Estimates for ideal, clean interfaces

Calculations on the VIr₃(110)/NdRhO₃(100) interface with ML-estimated r²SCAN+rVV10 (remark: this method failed a lab check: work of separation) yield a work per unit area to separate the interface into two free surfaces of 3.71 J/m².

With ML-estimated r²SCAN+rVV10, we obtain for the IrGe₄(101̄1)/YH₂(110) interface a work per unit area to separate the interface into two free surfaces of 1.75 J/m².

Calculations on the CoPt(001)/AlNbO₄(201̄) interface with ML-estimated r²SCAN+rVV10 (remark: this method failed a lab check: work of separation) yield a work per unit area to separate the interface into two free surfaces of 0.88 J/m².

With ML-estimated r²SCAN+rVV10, we obtain for the PtGe₂(010)/PtGe(011) interface a work per unit area to separate the interface into two free surfaces of 2.14 J/m².

With ML-estimated r²SCAN+rVV10, we obtain for the Ta₂Se(001)/TaIr₃(100) interface a work per unit area to separate the interface into two free surfaces of 1.74 J/m².

Calculations on NiAl(110) in contact with GeO₂(100) (rutile type) with ML-estimated r²SCAN+rVV10 (remark: this method failed a lab check: a work of adhesion's change between two substrates) yield a reversible work per unit area to separate the interface into two free surfaces of 1.02 J/m².

With ML-estimated r²SCAN+rVV10, we obtain for the Ba₃In₂O₆(001)/hexagonal CdS(101̄0) interface a work per unit area to separate the interface into two free surfaces of 0.72 J/m².

With ML-estimated r²SCAN+rVV10, we obtain for P42/mnm RuO2(110) on Fm-3m Ir(111) a work per unit area to separate the interface into two free surfaces of 2.09 J/m².

Calculations on Au(111) on NiGe(210) (MnP structure) with ML-estimated r²SCAN+rVV10 (remark: this method has passed no lab check, and failed one on pairs that react) yield a reversible work per unit area to separate the interface into two free surfaces of 2.09 J/m².

With ML-estimated r²SCAN+rVV10, we obtain for P63/mmc Ho(10-10) on Pm-3m PdCu3(100) a work per unit area to separate the interface into two free surfaces of 3.54 J/m².

Calculations on the AgSbF₆(100)/PbBrF(001) interface with ML-estimated r²SCAN+rVV10 yield a work per unit area to separate the interface into two free surfaces of 0.38 J/m².

With ML-estimated r²SCAN+rVV10, we obtain for CuPd(110) in contact with Al-terminated 312 MAX-type Ti₃AlC₂(0001) (remark: this method has passed no lab check, and failed one on pairs that react) a reversible work per unit area to separate the interface into two free surfaces of 3.98 J/m².

Calculations on Fd-3m LuRh2(100) on Fd-3m Ca2Ta2O7(100) with ML-estimated r²SCAN+rVV10 (remark: this method failed a lab check: work of separation) yield a work per unit area to separate the interface into two free surfaces of 2.52 J/m².

With ML-estimated r²SCAN+rVV10, we obtain for Cu(001) in contact with orthorhombic perovskite-type CaTiO₃(001) (remark: this method failed a lab check: a work of adhesion's change between two substrates) a reversible work per unit area to separate the interface into two free surfaces of 0.97 J/m².

Calculations on the c-BN(100)/CaSb₂O₆(101̄2) interface with ML-estimated r²SCAN+rVV10 yield a work per unit area to separate the interface into two free surfaces of 2.85 J/m².

With ML-estimated r²SCAN+rVV10, we obtain for I4/mcm Zr2Ni(110) on Fm-3m Na2Te(111) (remark: this method failed a lab check: work of separation) a work per unit area to separate the interface into two free surfaces of 1.22 J/m².

With ML-estimated r²SCAN+rVV10, we obtain for the Ni₂Ge(001)/Cs₂O(0001) interface (remark: this method failed a lab check: work of separation) a work per unit area to separate the interface into two free surfaces of 0.6 J/m².

Calculations on the Os(0001)/NdBO₃(011) interface with ML-estimated r²SCAN+rVV10 (remark: this method failed a lab check: work of separation) yield a work per unit area to separate the interface into two free surfaces of 1.07 J/m².

Calculations on P6/mmm LaZn5(11-21) on Pmn21 AgCd2GaS4(100) with ML-estimated r²SCAN+rVV10 (remark: this method failed a lab check: work of separation) yield a work per unit area to separate the interface into two free surfaces of 1.53 J/m².

Calculations on the YPt₃(111)/NbGe₂(0001) interface with ML-estimated r²SCAN+rVV10 yield a work per unit area to separate the interface into two free surfaces of 3.41 J/m².

With ML-estimated r²SCAN+rVV10, we obtain for the PbTi₃O₇(001)/Sm₂O₂S(0001) interface a work per unit area to separate the interface into two free surfaces of 1.86 J/m².

With ML-estimated r²SCAN+rVV10, we obtain for the YZn(100)/MnPt(001) interface a work per unit area to separate the interface into two free surfaces of 3.4 J/m².

Calculations on P63/mmc Lu(0001) on R-3c Ti2O3(0001) with ML-estimated r²SCAN+rVV10 yield a work per unit area to separate the interface into two free surfaces of 2.84 J/m².

With ML-estimated r²SCAN+rVV10, we obtain for the LaZn₅(101̄0)/VRh₃(100) interface a work per unit area to separate the interface into two free surfaces of 3.95 J/m².

With ML-estimated r²SCAN+rVV10, we obtain for Ccce AuSn4(110) on R32 Ni3Se2(10-11) a work per unit area to separate the interface into two free surfaces of 0.91 J/m².

With ML-estimated r²SCAN+rVV10, we obtain for Pm-3m TbMg(111) on P-3m1 ThCu2P2(0001) (remark: this method failed a lab check: work of separation) a work per unit area to separate the interface into two free surfaces of 2.2 J/m².

With ML-estimated r²SCAN+rVV10, we obtain for Pm-3m YZn(110) on I41/a CaZnF4(001) (remark: this method failed a lab check: work of separation) a work per unit area to separate the interface into two free surfaces of 1.83 J/m².

Calculations on the Ge₂As₂Te₅(0001)/LiZnN(110) interface with ML-estimated r²SCAN+rVV10 yield a work per unit area to separate the interface into two free surfaces of 0.5 J/m².

With ML-estimated r²SCAN+rVV10, we obtain for the ZnSiO₃(110)/hexagonal CdS(112̄0) interface a work per unit area to separate the interface into two free surfaces of 0.63 J/m².

With ML-estimated r²SCAN+rVV10, we obtain for Co(0001) on Ti2N(110) (anti-rutile structure) (remark: this method has passed no lab check, and failed one on pairs that react) a reversible work per unit area to separate the interface into two free surfaces of 3.61 J/m².

Calculations on the ZrB₂(112̄0)/Si(100) interface with ML-estimated r²SCAN+rVV10 (remark: this method failed a lab check: work of separation) yield a work per unit area to separate the interface into two free surfaces of 3.23 J/m².

Calculations on P6222 TaGe2(0001) on Fm-3m Co2MnSn(100) with ML-estimated r²SCAN+rVV10 yield a work per unit area to separate the interface into two free surfaces of 3.92 J/m².